# Properties predicted by machine learning for known or invented materials

Compound & Functional & Remark & Static dielectric constant \\
\hline
amorphous hafnium lanthanum tantalum oxide (Hf0.5La0.31Ta0.19O1.94) & ML-DFT (r2SCAN) & a learned potential made the glass & 21.0 \\